# Values estimated by a neural network for materials that may not exist (not simulated directly)

Sc3Lu5 (Cmcm, orthorhombic), (110) surface by ML-r²SCAN+rVV10 => E_vac − EF 3.33 eV
MgP2O6 (C2/c, monoclinic), 300 K by ML-r2SCAN meta-GGA => κL (isotopically pure) 5.4 W/m·K
Sm3BeCrS7 (Pm, monoclinic) by ML-HSE06 hybrid DFT (remark: 4f levels left out) => estimated bandgap energy 1.72 eV
SrMg4Mn2C2O11 (Pmmn, orthorhombic) by ML-r²SCAN+U+rVV10 => estimated bandgap energy 3.57 eV